About these data: all values are estimated by a machine-learned model of the named method and are neither calculated nor measured. Some random noise has been added.

Our ML-predicted r2SCAN estimate of the work of separation after relaxation for Ag(001) in contact with B-type pentoxide-type Nb2O5(111) across an interface containing 3.0 atoms/nm² of Zr (remark: not checked against measurements) is 0.79 J/m².
The relaxed work of adhesion that ML-predicted r2SCAN assigns to the NiAl(110)/C40-type VSi2(11-21) stack with 0.50 ML of Ti between the layers (remark: not checked against measurements) is about 3.1 J/m2.
With ML-predicted r2SCAN+rVV10, the relaxed film-substrate work of separation for an overlayer of Sb(0001) on GaN(11-20) (wurtzite structure) with an amount of O equivalent to 2.00 ML at the buried interface (remark: this method failed its lab check) is 0.38 J/m2.
Using ML-predicted r2SCAN, we find that the work of separation for Na(110)/N-ended TaN(11-21) (ε-TaN structure) with B at 9.5 atoms per nm² between film and substrate (remark: not checked against measurements) is 1.6 J/m².
We consider Ta2O5(111) (B-type pentoxide structure) coated with Cr(110), with H at an areal density of 13.0 nm^-2 at the boundary (remark: this method failed a lab check: a work of adhesion's change between two substrates), for which the ML-predicted r2SCAN+rVV10 film-substrate work of separation (including relaxation, with the impurity remaining on the surface where it is more stable) is 0.5 J/m2.
Here the interfacial work of separation (both surfaces relaxed, impurity retained by the one that binds it more strongly) for an interface holding Si at an areal density of 8.7 nm^-2 between Ru(0001) and molybdite-type MoO3(100) (remark: this method failed a lab check: a work of adhesion's change between two substrates) is given by ML-predicted r2SCAN+rVV10 as about 2.11 J/m².
Within ML-predicted r2SCAN+rVV10, the relaxed adhesion energy (work per area to split the interface, minimized over which surface keeps the impurity) for W(110) on Mo-ended Mo2B(001) (CuAl2 structure) with Cr at a coverage of 1/3 ML between them (remark: this method has passed no lab check, and failed one on pairs that react) comes to 5.1 J/m2.
This section concerns Ir(111) in contact with CaSnO3(001) (orthorhombic perovskite structure) across an interface containing an amount of Cl equivalent to 3/4 ML (remark: this method failed a lab check: a work of adhesion's change between two substrates), whose work of separation (relaxed separated slabs minus the joined interface, per unit area, with the impurity on its preferred side) in ML-predicted r2SCAN+rVV10 is 0.9 J/m2.
The ML-predicted r2SCAN result for the work of separation of an overlayer of RuAl(110) on spinel-type MgAl2O4(001) with Cl at 0.55 monolayer coverage at the buried interface (remark: not checked against measurements) is 0.02 J/m2.
The table lists the ML-predicted r2SCAN relaxed adhesion energy (work per area to split the interface, minimized over which surface keeps the impurity) for the Ce(111)-on-C54-type TiSi2(111) interface carrying 1.2e15 atoms/cm² of P (remark: not checked against measurements) as 0.5 J/m2.
If ML-predicted r2SCAN is used for Ta(110) deposited over 6.2 atoms/nm² of Si on AlN(11-20) (wurtzite structure) (remark: not checked against measurements), the resulting work of separation after relaxation is 1.8 J/m2.
Within ML-predicted r2SCAN+rVV10, the work of separation (relaxed, with the impurity staying on whichever surface gives the lower energy) for Fe(110) deposited over a sheet density of 6.3e14 Cl atoms per cm² on BaO-ended BaTiO3(001) (cubic perovskite structure) (remark: this method failed a lab check: a work of adhesion's change between two substrates) comes to about 0.6 J/m2.
With exchange and correlation described by ML-predicted r2SCAN+rVV10, the interfacial work of separation for Mo(110) deposited over C at an areal density of 4.4 nm^-2 on ZrO2(001) (tetragonal zirconia structure) (remark: this method failed a lab check: a work of adhesion's change between two substrates) is about 1.5 J/m².
The relaxed interfacial work of separation for Mg(0001)/LiF(110) (rock salt structure) with 7.7 B atoms per square nanometre between film and substrate (remark: not checked against measurements), according to ML-predicted r2SCAN, is about 0.6 J/m2.
Within the ML-predicted r2SCAN approximation, the relaxed work of separation (impurity left on the energetically preferred surface) for Ga(010) deposited over H at a coverage of 1.45 ML on MgF2(100) (rutile structure) (remark: not checked against measurements) takes the value 0.02 J/m2.
The short answer is that the ML-predicted r2SCAN work of separation for an interface holding B at 6.2 atoms per nm² between Sn(100) and B-ended ZrB2(0001) (aluminium diboride structure) (remark: not checked against measurements) is about 0.8 J/m².
Q: What is the ML-predicted r2SCAN relaxed work of separation (impurity left on the energetically preferred surface) for the Au(111)/BaO-ended cubic perovskite-type BaZrO3(001) interface after the addition of a sheet density of 9.7e14 C atoms per cm² (remark: not checked against measurements)? A: 0.9 J/m2.
Question: For NiAl(110) on FeB-type TiB(101) with H at an areal density of 10.1 nm^-2 where the two meet (remark: this method has passed no lab check, and failed one on pairs that react), what is the relaxed separation energy per unit area in ML-predicted r2SCAN+rVV10? Answer: 1.34 J/m2.
